Within ML-r2SCAN+rVV10, R-3m HgIn(10-14) deposited on Fd-3m C(100) (remark: this method failed a lab check) is found to have an interfacial work of separation of 2.35 J m-2.
Within ML-r2SCAN+rVV10, Fm-3m HfC(100) deposited on P-4m2 HgCdTe2(100) [zincblende (110)] (remark: this method failed a lab check) is found to have an interfacial work of separation of 0.68 J m-2.
Within ML-r2SCAN+rVV10, Pca21 HfO2(100) deposited on Cmcm YGe(111) (remark: this method failed a lab check) is found to have an interfacial work of separation of 1.73 J m-2.
P63/mmc AlTi4N3(0001) deposited on P21/m MoTe2(001) was studied in ML-r2SCAN+rVV10 (remark: this method failed a lab check), where its interfacial work of separation equals 2.19 J m-2.